ML-HSE06 gives the (100) surface of FeVO4 (space group I41md) (from the bulk band edges) a VBM depth below vacuum of 8.08 eV. ML-HSE06 gives CuNpK2Cs2Br9(2-11) surface (space group P-1) (from the bulk band edges) a VBM depth below vacuum of 6.20 eV. ML-HSE06 gives Ga2Se3(010) surface (space group Fddd) (from the bulk band edges) a VBM depth below vacuum of 6.09 eV. ML-r2SCAN+rVV10 gives C4H14CdBr4B2(010) surface (space group P21/c) (from the bulk band edges) a VBM depth below vacuum of 6.86 eV. ML-HSE06 predicts that Sn9TiO20(131) surface (space group Cmmm) (from the bulk band edges) has a VBM depth below vacuum of 8.74 eV. ML-r2SCAN+rVV10 predicts that SnZrS3(101) surface (space group Pnma) (from the bulk band edges) has a VBM depth below vacuum of 5.12 eV. ML-r2SCAN predicts that AgScO2(01-15) surface (space group R-3m) (from the bulk band edges) has a VBM depth below vacuum of 4.88 eV. ML-HSE06 gives InBi3S6(001) surface (space group P21/m) (from the bulk band edges) a VBM depth below vacuum of 6.34 eV. ML-HSE06 gives BaKP3O9(010) surface (space group P-1) (from the bulk band edges) a VBM depth below vacuum of 8.51 eV. ML-HSE06 predicts that Hf2Ca3O7(100) surface (space group Ccce) (from the bulk band edges) has a VBM depth below vacuum of 5.47 eV. ML-HSE06 gives Al2CaGeN4(101) surface (space group I-42m) (from the bulk band edges) a VBM depth below vacuum of 4.36 eV.